Estimated by a model fitted to DFT

Within ML-r2SCAN+rVV10, Co (0001)/diamond-type C (111) (remark: this method failed its lab check) is found to have a work of interfacial separation per unit area of 2.39 J/m2.

Within ML-r2SCAN+rVV10, monoclinic TaS$_{3}$ (10$\bar{2}$)/tetragonal Zr$_{2}$Si (001) is found to have an interface separation energy of 3.08 J/m2.

Within ML-r2SCAN+rVV10, trigonal CuScS$_{2}$ (11$\bar{2}$0)/orthorhombic SrZnO$_{2}$ (001) is found to have an interface separation energy of 1.84 J/m2.

Within ML-r2SCAN+rVV10, rock-salt NaI (100)/tetragonal Rb$_{2}$HgO$_{2}$ (001) is found to have an interface separation energy of 0.16 J/m2.